Approximate values from a learned model for possibly hypothetical materials (not simulated directly).

compound & space group & method & ν \\
\hline
ScCr2Si & P4/mmm & ML-r2SCAN & 0.209 \\
ScLaRu₂In₂ & No. 99 & ML-r2SCAN & 0.307 \\
Mg₃Zn₂Cu & No. 65 & ML-r2SCAN & 0.302 \\
Ti₃Fe₂Zn₃ & No. 189 & ML-r2SCAN & 0.278 \\
Sc₂ZrAu₃ & No. 10 & ML-r2SCAN & 0.380 \\
BaAg₂AlSe₄ & No. 23 & ML-r2SCAN+rVV10 & 0.326 \\
ZrVGe & Pnma & ML-r2SCAN & 0.230 \\
Ca2PtZn3 & R-3m & ML-r2SCAN & 0.292 \\
Mg₂Ni₂Ga & No. 127 & ML-r2SCAN & 0.309 \\
Sc3TiNi8 & R3m & ML-r2SCAN & 0.301 \\
Ni₂(PO₄)Cl & No. 15 & ML-r2SCAN & 0.301 \\
Rh₅Mg & No. 12 & ML-r2SCAN & 0.287 \\
C₂H₄S₈O₂Na₂ & No. 14 & ML-r2SCAN+rVV10 & 0.292 \\
Fe₃Nb₂B₆ & No. 65 & ML-r2SCAN & 0.207 \\
LaZr₃Ga & No. 107 & ML-r2SCAN & 0.319 \\
Lu₃Ni₄As₄ & No. 6 & ML-r2SCAN & 0.284 \\
Bi₂Te₃ & No. 9 & ML-r2SCAN+rVV10 & 0.256 \\
YRu₃B₂ & No. 191 & ML-r2SCAN+rVV10 & 0.297 \\
Bi₂CuSbSe₅ & No. 62 & ML-r2SCAN+rVV10 & 0.283 \\
YAu12 & I4/mmm & ML-r2SCAN & 0.440 \\
VIn₂Sn₃Au₂Se₆ & No. 55 & ML-r2SCAN+rVV10 & 0.303 \\
Sc2Ta5ZnGa2Fe6 & P4/mmm & ML-r2SCAN & 0.278 \\
Sr₄Li₂Fe₃CoSb₂O₁₆ & No. 63 & ML-r2SCAN+U & 0.278 \\
PuHfZr₆S₁₆ & No. 80 & ML-r2SCAN+rVV10 & 0.308 \\